MgNbCuRh9Au2 [P4/mmm, tetragonal] / ML-r²SCAN / ħω_p (max) 4.9 eV